Estimated by a model fitted to DFT

When Fe on Ga's site next to Mn on Ga's site in wurtzite GaN (space group P63mc) is calculated with ML-hybrid DFT (HSE06) (remark: shallow levels aren't counted), the transition level ε(0/-) measured down from the CBM is 1.61 eV. We ran ML-predicted hybrid DFT (HSE06) on the magnesium–chromium complex (Mg$_{B}$–Cr$_{i}$) in h-boron nitride (remark: shallow levels aren't counted) and found that its transition level ε(0/-) measured down from the CBM is 0.59 eV. We ran estimated hybrid DFT (HSE06) on the barium–hafnium complex (Ba$_{Zr}$–Hf$_{Zr}$) in monoclinic zirconium dioxide (remark: shallow levels aren't counted) and found that its donor ionization energy (+/0) is 4.55 eV. When the copper–silicon complex (Cu$_{i}$–Si$_{i}$) in 4H-silicon carbide (space group P6$_{3}$mc) is calculated with estimated hybrid DFT (HSE06) (remark: shallow levels aren't counted), the transition level ε(0/-) measured down from the CBM is 0.7 eV. We ran ML-predicted hybrid DFT (HSE06) on the selenium–vacancy complex (Se$_{O}$–V$_{Hf}$) in monoclinic hafnia (remark: shallow levels aren't counted) and found that its transition level ε(2+/0) measured down from the CBM is 3.27 eV. When Si on O's site next to interstitial C in cubic Sc2O3 (space group Ia-3) is calculated with ML-hybrid DFT (HSE06) (remark: shallow levels aren't counted), the transition level ε(8+/6+) measured down from the CBM is 4.54 eV. When La on Ga's site next to interstitial Li in β-Ga2O3 (space group C2/m) is calculated with ML-hybrid DFT (HSE06) (remark: shallow levels aren't counted), the transition level ε(2+/+) measured down from the CBM is 3.84 eV.